Task: estimate the ML-DFT (r2SCAN) result for Sr2ZnPtO6 [Fm-3m].
Answer: energy of formation -1.81 eV/atom

Task: estimate the ML-DFT (r2SCAN) result for PtSi4N2S [No. 187].
Answer: plasma frequency 2.82 eV

Task: estimate the ML-r²SCAN+rVV10 result for Cs5Mg3Cu2Cl6F9 [C2/c].
Answer: hole mass 14.3 m_e

Task: estimate the ML-r²SCAN with HSE06's shift result for amorphous hafnium lutetium aluminum oxynitride (Hf0.73Lu0.2Al0.07O1.356N0.339) (remark: a learned potential made the glass; this method failed a lab check).
Answer: predicted Tauc gap 3.99 eV